compound	space group	case	functional	remark	result
P6/mmm YGa2(10-11) on Pnma CaZrO3(001)	-	-	ML-r²SCAN+rVV10	this method failed a lab check	work of separation 1.4 J m-2
Fe3AlGa2	Pmn21	-	ML-r²SCAN	without LO-TO splitting	highest-frequency Γ mode without LO–TO splitting 338 cm-1
Sc6Ti10Nb4Co5Si10Ir5	Cm	-	ML-r²SCAN	-	K$_{0}$ 173 GPa
triclinic Cs$_{4}$TiO$_{4}$ (cesium orthotitanate)	P-1	(0 1 0) slab	ML-r²SCAN	-	ionization potential 2.7 eV